Surrogate-model predictions

We ran estimated r2SCAN+rVV10 on I4/mcm TiSb2(101) on Pm-3m LaCd(100) and found that its work of separation is 2.22 J/m².
When TaN(10-11) (P-6m2)/hexagonal Cd(10-10) is calculated with estimated r2SCAN+rVV10, the work of separation is 2.71 J/m².
When hexagonal ZnO(10-10)/tetragonal ThSiO4(110) is calculated with estimated r2SCAN+rVV10, the work of separation is 1.18 J/m².
We ran estimated r2SCAN+rVV10 on cubic Au(111)/cubic ZnSe(100) (remark: this method failed a lab check: work of separation) and found that its work of separation is 0.98 J/m².
We ran estimated r2SCAN+rVV10 on cubic BaF2(111)/orthorhombic CdP2(100) and found that its work of separation is 0.38 J/m².
When Fd-3m Ti2C(100) on I4/mcm CuAl2(211) is calculated with estimated r2SCAN+rVV10, the work of separation is 2.95 J/m².
When monoclinic Ni3Sn4(001)/orthorhombic CaTi2O4(010) is calculated with estimated r2SCAN+rVV10, the work of separation is 1.61 J/m².
When tetragonal NbTe4(110)/cubic HfIr3(110) is calculated with estimated r2SCAN+rVV10, the work of separation is 2.42 J/m².
We ran estimated r2SCAN+rVV10 on the KCl(110)–Au(111) interface (remark: this method failed a lab check: a work of adhesion's change between two substrates) and found that its work of separation is 0.44 J/m².
We ran estimated r2SCAN+rVV10 on P63mc AlN(11-20) on Pnma NaMgF3(001) and found that its work of separation is 1.71 J/m².
When I4/mmm Na2HgO2(001) on Ia-3 In2O3(100) is calculated with estimated r2SCAN+rVV10, the work of separation is 0.5 J/m².
When the Sn-terminated CaSnO3(010)–Cd(0001) interface is calculated with estimated r2SCAN+rVV10 (remark: this method failed a lab check: a work of adhesion's change between two substrates), the work of separation is 1 J/m².
When orthorhombic ThS2(001)/orthorhombic ThSe2(001) is calculated with estimated r2SCAN+rVV10, the work of separation is 1.87 J/m².
When P63/mmc Mg(0001) on Cmc21 Cs2S3(010) is calculated with estimated r2SCAN+rVV10 (remark: this method failed a lab check: work of separation), the work of separation is 0.32 J/m².
We ran estimated r2SCAN+rVV10 on cubic Rb2Se(110)/hexagonal GaN(11-20) and found that its work of separation is 0.7 J/m².
We ran estimated r2SCAN+rVV10 on cubic ZrO2(111)/monoclinic NdPO4(001) and found that its work of separation is 1.39 J/m².
When P42/mnm SnO2(101) on C2/c CaGa4O7(100) is calculated with estimated r2SCAN+rVV10, the work of separation is 2.19 J/m².
When cubic Co(100)/trigonal CaMg2N2(10-11) is calculated with estimated r2SCAN+rVV10 (remark: this method failed a lab check: work of separation), the work of separation is 0.95 J/m².
When orthorhombic Pd2B(010)/hexagonal BaAg5(10-10) is calculated with estimated r2SCAN+rVV10, the work of separation is 2.1 J/m².
When the B-terminated ScB2(11−21)–Ca(001) interface is calculated with estimated r2SCAN+rVV10 (remark: this method has passed no lab check, and failed one on pairs that react), the work of separation is 2.56 J/m².
We ran estimated r2SCAN+rVV10 on monoclinic Ni3Sn4(100)/cubic Cu3Au(100) and found that its work of separation is 2.93 J/m².
We ran estimated r2SCAN+rVV10 on tetragonal YB4(110)/cubic ScPd3(100) and found that its work of separation is 3.55 J/m².
When hexagonal Ti3AlC2(0001)/rhombohedral SmSI(0001) is calculated with estimated r2SCAN+rVV10 (remark: this method failed a lab check: work of separation), the work of separation is 1.04 J/m².
When Ta(110) on Si2N2O(010) (sinoite structure) is calculated with estimated r2SCAN+rVV10 (remark: this method failed its lab check), the work of separation is 2.91 J/m².
When Fm-3m CaF2(111) on I41/amd TiO2(101) is calculated with estimated r2SCAN+rVV10, the work of separation is 0.72 J/m².
We ran estimated r2SCAN+rVV10 on orthorhombic BaCl2(100)/SiO2(001) (I-42d) and found that its work of separation is 1.53 J/m².
When P6/mmm TaB2(10-12) on Pm-3m HoHg(110) is calculated with estimated r2SCAN+rVV10, the work of separation is 3.16 J/m².
When hexagonal HfB2(11-20)/hexagonal CuI(10-10) is calculated with estimated r2SCAN+rVV10 (remark: this method failed a lab check: work of separation), the work of separation is 1.59 J/m².
We ran estimated r2SCAN+rVV10 on the TaN-terminated ε-TaN-type TaN(11−21)–K(110) interface (remark: this method has passed no lab check, and failed one on pairs that react) and found that its work of separation is 1 J/m².
When orthorhombic Ni2Ge(001)/orthorhombic Ca2Ge(001) is calculated with estimated r2SCAN+rVV10 (remark: this method failed a lab check: work of separation), the work of separation is 2.38 J/m².
When cubic ZrW2(110)/orthorhombic Y3Ge5(010) is calculated with estimated r2SCAN+rVV10, the work of separation is 3.41 J/m².
We ran estimated r2SCAN+rVV10 on cubic HfRu(110)/tetragonal CuMnAs(001) and found that its work of separation is 3.81 J/m².